Machine-learning estimates, not calculations

At the ML-r²SCAN+rVV10 level, V3B2(201) on top of NbFeSb(110) (remark: this method failed a lab check: work of separation) shows a work of separation of 4.22 J/m^2.
According to ML-r²SCAN+rVV10, RuGe(100) on top of Ca2ZnN2(001) has a work of separation of 1.86 J/m^2.
At the ML-r²SCAN+rVV10 level, the Zn(0001)/TiO2-terminated SrTiO3(001) (cubic perovskite structure) interface (remark: this method failed a lab check: a work of adhesion's change between two substrates) shows a work of separation of 0.69 J/m^2.
At the ML-r²SCAN+rVV10 level, P63/mmc Ti(10-10) on Ama2 Sr2GeSe4(100) (remark: this method failed a lab check: work of separation) shows a work of separation of 2.37 J/m^2.